Machine-learning estimates, not calculations

ML-estimated HSE06 run on wurtzite GaN, extra Ga atom between lattice sites with the Ge-on-Ga substitution as its nearest neighbour finished: binding energy (attraction positive) for Ge_Ga(+1) + Ga_i(+3) → Ge_Ga–Ga_i(+4) = -1.53 eV
ML-estimated HSE06 run on polar orthorhombic HfO2, Sr atom occupying a Hf site beside a P atom occupying an O site finished: complex binding energy with E_F at mid-gap = -0.01 eV
ML-predicted HSE06 run on 4H-SiC, interstitial Cu next to interstitial Si finished: neutral binding energy = 1.83 eV
ML-estimated HSE06 run on α-Al2O3, nearest-neighbor pair of an extra, interstitial carbon atom and copper substituting for aluminum finished: energy released by the reaction Cu_Al(-1) + C_i(+3) → Cu_Al–C_i(+2) = 3.52 eV